{"formula": "NaPr8Zn6Si12", "sg": "P3m1", "case": "(10-11) surface", "xc": "ML-r²SCAN+rVV10", "work function Φ [eV]": 3.56}
{"formula": "Ga8TaNb7O32", "sg": "C2", "xc": "ML-r²SCAN", "ΔEf [eV per atom]": -2.57}
{"formula": "NiCr2As6", "sg": "Pnc2", "xc": "ML-r²SCAN+U", "shear modulus [GPa]": 69}
{"formula": "trigonal Cr2S3", "case": "migration of the S interstitial, ion charge: 3, path: the easiest", "xc": "ML-HSE06 on a learned potential's paths", "diffusion barrier [eV]": 0.59}
{"formula": "CaS", "sg": "Fm-3m", "case": "N_S", "xc": "ML-r²SCAN with HSE06 band edges", "remark": "further charges may be stable", "acceptor level (−1/0) above Ev [eV]": 1.41}
{"formula": "Sr3Zr14Te7O16", "sg": "P-6", "xc": "ML-r²SCAN", "orientation-averaged linear expansion coefficient α(300 K) [ppm/K]": 9.5}
{"formula": "amorphous V14Ge19Se67", "xc": "ML-r²SCAN+rVV10", "remark": "a learned potential made the glass", "density [g/cm3]": 4.26}
{"formula": "CdxCa1−xS (x = 0.25)/GaAs heterostructure, coherently strained to (001)-oriented GaAs", "xc": "ML-HSE06 + SOC", "remark": "this method failed a lab check", "band offset VBM(Cd0.25Ca0.75S) − VBM(GaAs) [eV]": -1.94}
{"formula": "amorphous Zr64Cu36 oxide", "xc": "ML-r²SCAN+rVV10", "remark": "a learned potential made the glass", "density [g/cm3]": 5.60}
{"formula": "1L-PdSe2 on a Td-WTe2 electrode", "xc": "ML-r²SCAN+rVV10 with HSE06 band edges", "remark": "this method failed a lab check", "n-type barrier height [eV]": 1.09}
{"formula": "β-AlInxGa1−xO3 (x = 0.5)/β-(AlxGa1−x)2O3 (x = 0.375) heterostructure, coherently strained to (010)-oriented β-Al1.25Ga0.75O3", "xc": "an ML model of a dielectric-dependent hybrid + SOC", "remark": "this method failed a lab check", "band offset CBM(β-Al0.75Ga1.25O3) − CBM(β-AlIn0.5Ga0.5O3) [eV]": 0.93}
{"formula": "1L-α-In2Se3 (tetrahedral In down) on a Zr(0001) electrode", "xc": "ML-r²SCAN+rVV10 with HSE06 band edges", "remark": "this method failed a lab check", "n-type barrier height [eV]": 0.56}
{"formula": "Ba2NiGaAl6", "sg": "R-3m", "xc": "ML-r²SCAN", "predicted Eg [eV]": 0.00}
{"formula": "SrCdNiF6", "sg": "P-31c", "xc": "ML-r²SCAN+U", "predicted Eg [eV]": 4.57}
{"formula": "Al2In14Se21S3", "sg": "P-31m", "xc": "ML-r²SCAN", "ε∞": 7.85}
{"formula": "Hf2Be2Zr3 (10-10)", "sg": "P63/mmc", "xc": "ML-r²SCAN", "work function Φ [eV]": 3.68}
{"formula": "AlN(0001) with a PdSn overlayer", "xc": "ML-r²SCAN with HSE06 band edges", "remark": "this method failed a lab check", "n-type barrier height [eV]": 2.56}
{"formula": "amorphous Co23Nb44Al33", "xc": "ML-r²SCAN", "remark": "a learned potential made the glass", "formation energy per atom [eV per atom]": -0.11}
{"formula": "BaPdSb3", "sg": "Cmcm", "xc": "ML-r²SCAN+rVV10", "predicted Eg [eV]": 0.00}
{"formula": "KTaO3/LaScO3 heterostructure, coherently strained to (001)-oriented BaTi0.5Ge0.5O3", "xc": "an ML model of a dielectric-dependent hybrid + SOC", "remark": "this method failed a lab check", "band offset CBM(LaScO3) − CBM(KTaO3) [eV]": 2.58}
{"formula": "CaSe(100) with a SrZnF4(001) overlayer, lattice match 2", "xc": "ML-r²SCAN+rVV10 with HSE06 band edges", "band offset VBM(SrZnF4) − VBM(CaSe) [eV]": -4.89}
{"formula": "monolayer PbI2 on NiSi2(110)", "xc": "ML-r²SCAN+rVV10", "unrelaxed W_sep [J/m²]": 0.26}
{"formula": "HgNbO3", "sg": "P41212", "xc": "ML-r²SCAN", "electronic contribution to the dielectric constant from r2SCAN": 6.04}
{"formula": "Cu3AgTeO6F (12-1)", "sg": "P21/m", "xc": "ML-r²SCAN", "E_vac − E_VBM [eV]": 6.01}